Surrogate-model predictions for real and hypothetical materials (not first-principles results)

ML-r2SCAN with HSE06 band edges run on Nb3Pb on 4H-SiC(000-1) (remark: this method failed a lab check) finished: p-type barrier height = 1.58 eV
ML-r2SCAN with HSE06 band edges run on ScPt3 on InAlAs2(110) (remark: this method failed a lab check) finished: p-type barrier height = 0.83 eV
ML-r2SCAN with HSE06 band edges run on ScP/β-Ga2O3(100) Schottky contact (remark: this method failed a lab check) finished: p-type barrier height = 3.95 eV
ML-r2SCAN with HSE06 band edges run on HfCo/diamond(100) Schottky contact (remark: this method failed a lab check) finished: p-type barrier height = 1.21 eV
ML-r2SCAN with HSE06 band edges run on Ti3Ir/Si(100) Schottky contact (remark: this method failed a lab check) finished: p-type barrier height = 0.81 eV
ML-r2SCAN with HSE06 band edges run on Nb3Au/ZnSe(001) Schottky contact (remark: this method failed a lab check) finished: p-type barrier height = 1.19 eV
ML-r2SCAN with HSE06 band edges run on ZrBi/c-BN(001) Schottky contact (remark: this method failed a lab check) finished: p-type barrier height = 2.76 eV
ML-r2SCAN with HSE06 band edges run on Sc3CoC4/Si(111) Schottky contact (remark: this method failed a lab check) finished: p-type barrier height = 0.74 eV
ML-r2SCAN with HSE06 band edges run on Gd3Si5/GaN(10-10) Schottky contact (remark: this method failed a lab check; 4f levels left out) finished: p-type barrier height = 2.47 eV
ML-r2SCAN with HSE06 band edges run on Pt7Cu/α-Ga2O3(0001) Schottky contact (remark: this method failed a lab check) finished: p-type barrier height = 2.78 eV
ML-r2SCAN with HSE06 band edges run on Zr5Ge3 on GaN(000-1) (remark: this method failed a lab check) finished: p-type barrier height = 2.24 eV
ML-r2SCAN with HSE06 band edges run on V/Ga2AsSb(001) Schottky contact (remark: this method failed a lab check) finished: p-type barrier height = 0.22 eV
ML-r2SCAN with HSE06 band edges run on Sc5Sn3/AlN(10-10) Schottky contact (remark: this method failed a lab check) finished: p-type barrier height = 3.26 eV
ML-r2SCAN with HSE06 band edges run on VPt/ZnSe(001) Schottky contact (remark: this method failed a lab check) finished: p-type barrier height = 1.05 eV
ML-r2SCAN with HSE06 band edges run on TaS2 on Si(110), with segregated Sr (remark: this method failed a lab check) finished: p-type barrier height = 0.81 eV
ML-r2SCAN with HSE06 band edges run on LaIr5/β-Ga2O3(100) Schottky contact (remark: this method failed a lab check) finished: p-type barrier height = 3.90 eV
ML-r2SCAN with HSE06 band edges run on VAu2/β-Ga2O3(001) Schottky contact (remark: this method failed a lab check) finished: p-type barrier height = 3.88 eV
ML-r2SCAN with HSE06 band edges run on Mo2C/InP(100) Schottky contact (remark: this method failed a lab check) finished: p-type barrier height = 1.02 eV
ML-r2SCAN with HSE06 band edges run on Nb3Pt/Si(100) Schottky contact (remark: this method failed a lab check) finished: p-type barrier height = 0.71 eV
ML-r2SCAN with HSE06 band edges run on La4Rh3/c-BN(110) Schottky contact (remark: this method failed a lab check) finished: p-type barrier height = 3.63 eV
ML-r2SCAN with HSE06 band edges run on Sc5Sn3/c-BN(110) Schottky contact (remark: this method failed a lab check) finished: p-type barrier height = 2.93 eV
ML-r2SCAN with HSE06 band edges run on YGa2/GaN(000-1) Schottky contact (remark: this method failed a lab check) finished: p-type barrier height = 2.46 eV
ML-r2SCAN with HSE06 band edges run on MoB on Si(111), with segregated Mg (remark: this method failed a lab check) finished: p-type barrier height = 0.63 eV
ML-r2SCAN with HSE06 band edges run on YGa2/diamond(111) Schottky contact (remark: this method failed a lab check) finished: p-type barrier height = 1.30 eV